compound & symmetry & system & method & remark & result \\
\hline
ordered Cd$_{0.2}$Zn$_{0.8}$S & I$\bar{4}$m2 & interstitial Zn diffusion, ion charge: 2, path: the easiest & ML-r2SCAN on a learned potential's paths & - & migration barrier 0.76 eV \\
(010)-oriented C$_{13}$H$_{14}$N$_{6}$O$_{3}$ surface & P$\bar{1}$ & - & ML-r2SCAN+rVV10 & - & surface energy 0.14 J/m2 \\
SrO(100) [Fm$\bar{3}$m]/RbErO$_{2}$(10$\bar{1}$4) [R$\bar{3}$m] heterointerface & - & - & ML-r2SCAN+rVV10 with HSE06 band edges & 4f levels left out & valence offset (film less substrate) 0.16 eV \\
Pd3AgCu3 & P63/m & - & ML-r²SCAN & - & plasma frequency 4.95 eV \\
CaTi$_{2}$O$_{4}$(001) [Cmcm]/CdSe(10$\bar{1}$0) [P6$_{3}$mc] interface & - & - & ML-r2SCAN+rVV10 with HSE06 band edges & this method failed a lab check & electron barrier -0.33 eV \\
BaWO4 & P21/c & N on O's site, in the growth that favours it most & ML-r2SCAN with HSE06 band edges & further charges may be stable & formation energy with Fermi level in mid gap 2.06 eV \\
CaP (calcium phosphide) & P$\bar{6}$2m & - & ML-r²SCAN & - & mean lattice thermal conductivity with one isotope of each element at 300 K by the Boltzmann equation in r2SCAN 8.2 W/(m K) \\
C24H34N2O2Si2 & P-3 & - & ML-r2SCAN+rVV10 & - & hole mass 9.6 m_e \\